Estimates, from a fitted model

ML-estimated bandgap [eV]
Cs₃Sb₁.₈Bi₀.₂Cl₉: 2.9
Ba₃Sr₅Zn₃Fe₄P₁₀: 0.67
AgCd₂InSe₄: 1.1
RbAg5(AsS4)2: 2.0
Ca4SiAs4: 1.3
Hg₂SiO₄ (R3̄, rhombohedral): 3.3
Fe₀.₉₂Co₀.₀₈Sb₂S₄: 0.9
MgNb₂Se₆: 0.67
Co₀.₀₇Mg₀.₉₃O: 4.8
Li₀.₉Na₀.₁P₂O₅: 7.8
GeB₄O₈ (Pmc2₁, orthorhombic): 6.6
FeGa₂.₇₂Al₀.₂₈: 0.39
CsHgSbS₃: 2.3
Cu₀.₇₂₀₃Li₀.₀₁₄₇Ga₀.₇₁Ge₀.₂₈₅S₂: 2.2
Pb0.3Ge0.7Se: 0.9
AlPSe₄: 2.4
Fm-3m Cs3SmCl6: 6.3
In₈S₆.₅₁Te₈.₄₉: 1.2
MnMgS₂ (F4̄3m, cubic): 3.3
Sn0.3Ge0.7Se: 1.0
Ca₃NbRuCl₆O₂₈: 2.7
CuS₃SbSr: 1.8
Cd₀.₉₇Zn₀.₀₃S: 2.5
SnO0.4Se0.6: 1.0
ZrSe₁.₃S₀.₇: 1.3
Zn₂GeS₄: 3.1
Li₀.₆Zn₀.₄Ge₁.₅Ga₀.₅N₃: 3.4
BrCuF: 2.1
Ba₃As₄Ga₂: 1.0
Gd₂BaFe₂O₇: 2.3
Co0.1Ru0.9O2: 0.53
Ga4SiC4: 2.0